Estimates for ideal, clean interfaces

With ML-predicted r2SCAN+rVV10, we obtain for Fd-3m YIr2(100) on R-3m LiRhO2(0001) (remark: this method failed a lab check: work of separation) a work of separation per unit area of 2.11 J m-2.
With ML-predicted r2SCAN+rVV10, we obtain for a half-Heusler NdPdBi(100)/orthorhombic BeSiN₂(010) junction a work of separation per unit area of 1.53 J m-2.
With ML-predicted r2SCAN+rVV10, we obtain for Pnnm Zr2Se(010) on P63/mmc MoTe2(0001) (remark: this method failed a lab check: work of separation) a work of separation per unit area of 1.09 J m-2.
With ML-predicted r2SCAN+rVV10, we obtain for a trigonal TiTe₂(0001)/monoclinic LaVO₄(010) junction (remark: this method failed a lab check: work of separation) a work of separation per unit area of 0.25 J m-2.
With ML-predicted r2SCAN+rVV10, we obtain for P-3m1 Ta2C(01-11) on Pnma LaCrO3(100) (remark: this method failed a lab check: work of separation) a work of separation per unit area of 2.8 J m-2.
With ML-predicted r2SCAN+rVV10, we obtain for a hexagonal NbAu₂(10-10)/monoclinic ZrO₂(110) junction (remark: this method failed a lab check: work of separation) a work of separation per unit area of 2.61 J m-2.
Calculations on a hexagonal Co(10-10)/rhombohedral LaCuO₂(11-20) junction with ML-predicted r2SCAN+rVV10 (remark: this method failed a lab check: work of separation) yield a work of separation per unit area of 1.2 J m-2.
With ML-predicted r2SCAN+rVV10, we obtain for a monoclinic CoGe(001)/bcc Mo(110) junction a work of separation per unit area of 4.34 J m-2.
With ML-predicted r2SCAN+rVV10, we obtain for a cubic PtAl(110)/sillenite Bi₁₂SiO₂₀(110) junction (remark: this method failed a lab check: work of separation) a work of separation per unit area of 2.16 J m-2.
Calculations on P63/mmc Pt2Si3(0001) on Pbcn Mo2C(101) with ML-predicted r2SCAN+rVV10 yield a work of separation per unit area of 3.58 J m-2.
Calculations on a tetragonal PbClF(001)/cubic TlBr(110) junction with ML-predicted r2SCAN+rVV10 yield a work of separation per unit area of 0.28 J m-2.
Calculations on a rhombohedral LaCuO₃(01-12)/chalcopyrite CaGeN₂(001) junction with ML-predicted r2SCAN+rVV10 (remark: this method failed a lab check: work of separation) yield a work of separation per unit area of 3.45 J m-2.
Calculations on an α-Pt₂Si(112)/cubic YIr₂(100) junction with ML-predicted r2SCAN+rVV10 yield a work of separation per unit area of 3.75 J m-2.
Calculations on a fluorite CaF₂(111)/rhombohedral NaLuS₂(10-14) junction with ML-predicted r2SCAN+rVV10 yield a work of separation per unit area of 0.54 J m-2.
Calculations on an orthorhombic Ta₃S₂(010)/orthorhombic PtGe(011) junction with ML-predicted r2SCAN+rVV10 yield a work of separation per unit area of 0.63 J m-2.
Calculations on a cubic ZrRh₃(111)/rhombohedral MgPdF₆(01-12) junction with ML-predicted r2SCAN+rVV10 (remark: this method failed a lab check: work of separation) yield a work of separation per unit area of 3.53 J m-2.
With ML-predicted r2SCAN+rVV10, we obtain for a tetragonal FePt(001)/tetragonal CdSnAs₂(100) junction (remark: this method failed a lab check: work of separation) a work of separation per unit area of 2.32 J m-2.
Calculations on a tetragonal HfO₂(001)/tetragonal Cu₂ZnGeS₄(001) junction with ML-predicted r2SCAN+rVV10 yield a work of separation per unit area of 0.94 J m-2.
Calculations on Fm-3m ZrB12(110) on Fm-3m Ag(110) with ML-predicted r2SCAN+rVV10 yield a work of separation per unit area of 2.42 J m-2.
With ML-predicted r2SCAN+rVV10, we obtain for a rhombohedral PtTe(0001)/cubic SrTiO₃(110) junction (remark: this method failed a lab check: work of separation) a work of separation per unit area of 0.38 J m-2.
With ML-predicted r2SCAN+rVV10, we obtain for a hexagonal MnAs(10-10)/rhombohedral Y₆WO₁₂(11-20) junction (remark: this method failed a lab check: work of separation) a work of separation per unit area of 0.68 J m-2.
With ML-predicted r2SCAN+rVV10, we obtain for P63/mmc Ru(0001) on Fm-3m LaH2(111) a work of separation per unit area of 2.86 J m-2.
With ML-predicted r2SCAN+rVV10, we obtain for a CrB-type TaB(010)/anti-ThCr2Si2-type Gd₂BiO₂(103) junction a work of separation per unit area of 2.82 J m-2.
With ML-predicted r2SCAN+rVV10, we obtain for a β′-TaRu(110)/ZrSi2-type HfGe₂(010) junction a work of separation per unit area of 3.85 J m-2.